crystal, symmetry, functional, maximum on-site magnetic moment [μB]
Cu₃SbTe, P4/nmm, ML-DFT (r2SCAN), 0.19
BiV5O10, I-42d, ML-hybrid DFT (HSE06), 1.4